Estimates, from a fitted model

# ML-estimated C_11 [gigapascals]
Nb<sub>0.65</sub>Mo<sub>0.35</sub> | 330
cubic ordered Cs<sub>0.5</sub>K<sub>0.5</sub>Cl (Fm-3m) | 37.2
tetragonal Te<sub>0.85</sub>Pt<sub>0.15</sub>O<sub>2</sub> (P4<sub>2</sub>/mnm) | 88
BaFeS<sub>2</sub> | 80
CrN<sub>2</sub> | 566
ordered In<sub>0.8</sub>Ga<sub>0.2</sub>Sb | 72
Ir0.58Ta0.42 | 469
Nd<sub>0.4</sub>Ho<sub>0.6</sub> | 66
CsRb2Cu2Cl7 | 25.8
W<sub>2</sub>PbIr<sub>3</sub>S<sub>14</sub> | 94
CoH<sub>1.4</sub>Br<sub>0.6</sub> | 86
KLiSeO<sub>4</sub> | 50
Nb<sub>3</sub>O<sub>2</sub>Br<sub>6</sub> | 70
Al0.82La0.18P | 137